Estimates for ideal, clean interfaces

According to ML-predicted r2SCAN+rVV10, orthorhombic BiVO₄ (010) with a ZnP₂ (001) overlayer has a work of separation of 0.87 J/m². At the ML-predicted r2SCAN+rVV10 level, Pd (100) with a LaNi₂ (110) overlayer shows a work of separation of 3.86 J/m². According to ML-predicted r2SCAN+rVV10, LaMg₃ (110) with a ZrSi₂ (021) overlayer has a work of separation of 2.51 J/m². At the ML-predicted r2SCAN+rVV10 level, Nb₃Au (110) with a Pd₂Ge (101̄0) overlayer shows a work of separation of 3.98 J/m². At the ML-predicted r2SCAN+rVV10 level, TiAl (101) with a LaCuO₃ (101̄4) overlayer shows a work of separation of 5.86 J/m². According to ML-predicted r2SCAN+rVV10, ZnSe (110) with a Cu₃TaTe₄ (110) overlayer has a work of separation of 0.62 J/m². At the ML-predicted r2SCAN+rVV10 level, SnO (001) with a PdAs₂ (100) overlayer (remark: this method failed a lab check: work of separation) shows a work of separation of 0.65 J/m². According to ML-predicted r2SCAN+rVV10, C2/m TaSb2(001) on F-43m CdSe(110) (remark: this method failed a lab check: work of separation) has a work of separation of 1.41 J/m².